Pm-3m PrHg(100) on I-42m NiSi3P4(100)
functional: ML-r2SCAN+rVV10 with HSE06 band edges
remark: this method failed a lab check; 4f levels left out
electron barrier: 0.39 eV

stack with a mixed oxide of beryllium (50%) and niobium (50%) between amorphous SiO2 and amorphous HfO2
functional: ML-DFT (r2SCAN)
remark: a learned potential made the glass; this method failed a lab check; the HfO2 is largely crystalline
threshold shift: -0.029 V

CsMnHP3O10 (C2)
functional: ML-r2SCAN+U and HSE06
static dielectric constant: 6.7

Hf1 S1 Te1 (C2/m), at 300 K
functional: ML-r2SCAN+rVV10
isotopically pure lattice thermal conductivity: 6.1 W/(m K)

Cs1 Np1 O4 (Pbcm)
functional: ML-DFT (r2SCAN)
hole mass: 3.05 m_e

film of NbAs(001) on monoclinic BiVO4(110)
functional: ML-r2SCAN+rVV10 with HSE06 band edges
remark: this method failed a lab check
electron barrier: 0.38 eV

Tc-doped Ag at 750 K
functional: ML-DFT (r2SCAN)
free energy of segregation to grain boundaries: -0.03 eV

In0.4375Ga0.5625Sb/GaP0.125Sb0.875 (substrate: GaSb(110))
functional: ML-HSE06 + spin-orbit coupling
remark: this method failed a lab check
electron barrier from the first layer into the second: -0.15 eV

Ba1 Cu2 Rh2 (Fddd)
functional: ML-DFT (r2SCAN)
formation energy: -0.11 eV/atom

B0.73Y0.14Zr0.13 glass
functional: ML-DFT (r2SCAN)
remark: a learned potential made the glass
density: 5.11 g/cm³

Cs3KMg2H8 (P-3m1)
functional: ML-DFT (r2SCAN)
estimated band gap: 4.06 eV

Al1 N3 Y2 (C2/m)
functional: ML-B3LYP
remark: without LO-TO splitting
highest zone-center phonon: 700 cm-1